Estimated by a model fitted to DFT

- B3 aluminum arsenide, pair made of an interstitial vanadium atom and lithium substituting for aluminum: surrogate HSE pairing energy for neutral pair from neutral constituents (positive = bound) 3.43 eV
- 2H-aluminum nitride, pair made of hafnium substituting for aluminum and an aluminum-on-nitrogen antisite defect (Hf_Al–Al_N): ML-predicted HSE (remark: shallow levels aren't counted) ε(2-/-) − E_v 5.59 eV
- In2O3 [Ia-3], Hf migration by the interstitial mechanism, bixbyite, charge +2: ML-HSE migration barrier 1.93 eV
- ferroelectric orthorhombic hafnium dioxide, pair made of an interstitial lithium atom and carbon substituting for hafnium (Li_i–C_Hf): ML-HSE (remark: shallow levels aren't counted) E_c − ε(+/2+) 5.24 eV
- rock-salt magnesia, pair made of indium substituting for magnesium and fluorine substituting for oxygen (In_Mg–F_O): surrogate HSE (remark: shallow levels aren't counted) ε(+/2+) − E_v 5.2 eV
- zinc-blende InP [F-43m], Si on In's site next to Te on P's site: ML-HSE pairing energy for Fermi level at the conduction band minimum (positive = bound) -0.44 eV
- zircon-type hafnium orthosilicate, Ta_i diffusion, 4+ charge state: surrogate r²SCAN migration barrier 0.86 eV
- monoclinic ordered Hf0.5Zr0.5O2 [#7], pair made of lanthanum substituting for hafnium and germanium substituting for zirconium (La_Hf–Ge_Zr), modeled as an ordered alloy: ML-estimated HSE pairing energy for neutral pair from neutral constituents (positive = bound) 0.67 eV
- β-gallia, pair made of yttrium substituting for gallium and aluminum substituting for gallium (Y_Ga–Al_Ga): ML-predicted HSE pairing energy for Al_Ga^{0} + Y_Ga^{0} -> (Al_Ga-Y_Ga)^{0} (positive = bound) 0.04 eV
- 4H-silicon carbide, pair made of an interstitial manganese atom and magnesium substituting for silicon (Mn_i–Mg_Si): estimated HSE pairing energy for Fermi level at the conduction band minimum (positive = bound) 0.8 eV
- SnO2 [P42/mnm], As migration by the vacancy mechanism, rutile, on O's site, paired with a vacancy of O, charge -1: estimated r²SCAN migration barrier 3.13 eV
- alpha-quartz SiO2 [P3221], As on O's site next to interstitial H: surrogate HSE pairing energy for As_O^{+} + H_i^{+} -> (As_O-H_i)^{2+} (positive = bound) -0.28 eV
- orthorhombic Si2N2O (disilicon dinitride oxide) [#36], pair made of an interstitial fluorine atom and aluminum substituting for silicon (F_i–Al_Si): estimated HSE (remark: shallow levels aren't counted) ε(0/+) − E_v 0.09 eV
- 2H-MoS2 [P63/mmc], In on Mo's site next to Re on Mo's site: surrogate HSE pairing energy for In_Mo^{2-} + Re_Mo^{+} -> (In_Mo-Re_Mo)^{-} (positive = bound) 0.86 eV
- quartz-type germanium oxide, pair made of an interstitial hydrogen atom and scandium substituting for germanium (H_i–Sc_Ge): estimated HSE pairing energy for neutral pair from neutral constituents (positive = bound) 4.98 eV
- zinc-blende ZnS, Co_i diffusion, neutral charge state: surrogate HSE migration barrier 0.41 eV